Machine-learning estimates for known or invented materials:

crystal & space group & case & functional & result \\
\hline
tetragonal ordered In0.2Al0.8Sb(105) & No. 82 & - & an ML model of the study of adsorption in HSE06+D4 (starting from r²SCAN+rVV10's structures) & adsorption energy ΔE_O calculated with HSE06+D4 -0.2 eV \\
NiIr2 & C2/m & (001) surface & ML-RPBE & DFT (RPBE) adsorption energy for C* 1.9 eV \\
LaYMgAgPd & R3 & (20-25) surface & ML-RPBE & *CH3 adsorption energy ΔE from RPBE 0.3 eV \\
cubic BeCu4F12 (beryllium copper fluoride) & No. 204 & (100) surface plane & ML-RPBE & DFT (RPBE) adsorption energy for N* 2.8 eV \\
LuAP (lutetium orthoaluminate) & - & (121) surface plane & ML-RPBE & DFT (RPBE) adsorption energy for O* 1.8 eV \\
tetragonal Pd9Al2Sb (palladium aluminum antimonide) & No. 123 & (103) surface plane & an ML model of the study of adsorption in HSE06 (starting from r²SCAN's structures) & E_ads of H2O (HSE06) -0.5 eV \\
orthorhombic ordered Mg0.25Zn0.75S(230) & No. 31 & - & ML-RPBE & *OH adsorption energy ΔE from RPBE 1.3 eV \\
monoclinic Ru2AsTe(010) & No. 11 & - & ML-RPBE & DFT (RPBE) adsorption energy for H* -0.3 eV \\
orthorhombic CaBePb2O6 (calcium beryllium lead oxide) & No. 40 & (110) surface plane & an ML model of the study of adsorption in HSE06 (starting from r²SCAN's structures) & E_ads(N) from HSE06 2.1 eV \\
tetragonal ordered Zr0.5Ti1.5As(110) & No. 107 & - & ML-RPBE & DFT (RPBE) adsorption energy for C* 1.1 eV \\
monoclinic Hf2Ti3Ge4 (hafnium titanium germanide) & No. 14 & (111) surface plane & ML-r2SCAN & E_ads(F) from r2SCAN -2.7 eV \\
LaNi7Pt56 & Fm-3m & (111) surface & ML-r2SCAN & E_ads(H) from r2SCAN -0.7 eV \\